Ba4Au3Bi(1 0 1) slab (I4/mmm, #139) | an ML model of the study of adsorption in HSE06+D4 (starting from r2SCAN's structures) | HSE06+D4 adsorption energy of nitrogen: 0.7 eV
Y2Ir3Al(0001) slab (R-3m, #166) | ML-RPBE | ΔE_CO* (RPBE): -2.5 eV
NaCl-type ScO(1 1 0) slab | ML-RPBE | E_ads(H) from RPBE: -0.8 eV
scheelite-type RbReO4(1 0 0) slab | an ML model of the study of adsorption in HSE06 (starting from r2SCAN's structures) | DFT-HSE06 adsorption energy of atomic fluorine: 2.2 eV
Nb2CrIn (P4/nmm), (101) surface | an ML model of the study of adsorption in HSE06+D4 (starting from r2SCAN's structures) | HSE06+D4 adsorption energy of hydrogen: -1.0 eV
AgCdAlTe3(0 1 1) slab (C2221, #20) | an ML model of the study of adsorption in HSE06 (starting from r2SCAN+rVV10's structures) | DFT-HSE06 adsorption energy of atomic oxygen: 0.9 eV
Rh2ScGa (I4/mmm), (112) surface | ML-r²SCAN | carbon adsorption energy calculated with the r²SCAN functional: 2.5 eV
NaPd3O4(2 1 0) slab (Pm-3n, #223) | ML-RPBE | E_ads(C) from RPBE: 2.7 eV
V2Si3Au(0 0 1) slab (P4/nmm, #129) | ML-RPBE | E_ads(H) from RPBE: 0.1 eV
Ag29Ti6BiN4(0 0 1) slab (P2/m, #10) | ML-RPBE | E_ads(Cl) from RPBE: -0.6 eV
BiSc3O6 (R-3), (21-31) surface | ML-BEEF-vdW, on RPBE's structures | CO adsorption energy (BEEF-vdW): -0.6 eV
LiLa4CuO8(0 1 0) slab (Cmmm, #65) | an ML model of the study of adsorption in HSE06+D4 (starting from r2SCAN's structures) | CH3 adsorption energy (HSE06+D4): 0.2 eV
HfTiRhIr(1 1 0) slab (F-43m, #216) | ML-RPBE | E_ads(H) from RPBE: -0.6 eV
LaAs(1 0 0) slab (Fm-3m, #225) | an ML model of the study of adsorption in HSE06 (starting from r2SCAN's structures) | DFT-HSE06 adsorption energy of atomic oxygen: 0.4 eV
Sb5Ir2O12 (C2/m), (10-1) surface | an ML model of the study of adsorption in HSE06+D4 (starting from r2SCAN's structures) | HSE06+D4 adsorption energy of hydrogen: -0.9 eV
Mg3BaO4(11-21) slab (P-3, #147) | ML-RPBE | E_ads(H) from RPBE: 0.2 eV
La3RuSb(1 0 2) slab (Pnma, #62) | an ML model of the study of adsorption in HSE06+D4 (starting from r2SCAN's structures) | H2O adsorption energy (HSE06+D4): -0.9 eV
Nb4Pd3 (P6/mmm), (0001) surface | ML-BEEF-vdW, on RPBE's structures | OH adsorption energy (BEEF-vdW): -1.4 eV
Zr3NbC4(1 0 0) slab (Pm-3m, #221) | ML-RPBE | E_ads(C) from RPBE: 2.3 eV
HfZr6Zn(1 1 0) slab (Pm-3, #200) | ML-RPBE | ΔE_OH* (RPBE): -2.1 eV
NiGd2O4(0 0 1) slab (Pnma, #62) | ML-RPBE | E_ads(Cl) from RPBE: -0.4 eV
CVAs (P4/nmm), (001) surface | an ML model of the study of adsorption in HSE06+D4 (starting from r2SCAN's structures) | OH adsorption energy (HSE06+D4): 0.7 eV
Sr2ZrSnO6(2 2 -1) slab (P-1, #2) | an ML model of the study of adsorption in HSE06 (starting from r2SCAN's structures) | energy of adsorption of CO from the Heyd–Scuseria–Ernzerhof (HSE06) functional: -0.8 eV
Hf2GaC(10-10) slab (P63/mmc, #194) | ML-RPBE | E_ads(H) from RPBE: -0.6 eV